Values estimated by a neural network for materials that may not exist

ML-r²SCAN shifted to the HSE06 gap run on barium tetragermanate-type BaSi4O9 (P321) finished: photovoltaic efficiency limit of a 0.5 μm film from direct optical transitions = 0.0 %
ML-r²SCAN+U run on cobalt metavanadate (C2/m) finished: separation of the two highest valence bands in the VBM spin channel = 0.119 eV